Cs$_2$BeTiS$_4$ (space group No. 70) by ML-r2SCAN+rVV10 -> K$_0$ 20.3 GPa